A fitted model's guesses for possibly hypothetical materials (not calculations).

When amorphous Ga9Si6Se70S15 (at.%) is calculated with an ML model of a learned potential, the density is 3.74 g/cm³.
We ran ML-r2SCAN+rVV10 on Sr3Sc3Sb4 in P21/m, no. 11 and found that its formation energy is -1.07 eV/atom.
When Sr4PdCu3 in P4/mmm, no. 123 is calculated with ML-r²SCAN, the plasma frequency is 4.31 eV.
We ran ML-r²SCAN on Rh alloyed with Ta (T = 850 K) and found that its free energy of segregation to grain boundaries is -0.18 eV.
We ran ML-r²SCAN on a dilute Si solute in Rh and found that its heat of solution from its element is -1.57 eV.
When a (01-12)-oriented surface of W2MoC3 in R32, no. 155 is calculated with ML-r²SCAN, the work function is 4.80 eV.
When Li and Sb on each other's sites in LiAl4Sn2SbP2S14 in P2/c, no. 13 (charge: 0) is calculated with ML-r2SCAN+rVV10, the energy to exchange two nearby atoms is 0.36 eV.
We ran ML-r2SCAN+rVV10 on amorphous N50Sn26Sc24 oxide (remark: a learned potential made the glass) and found that its formation energy is -1.98 eV/atom.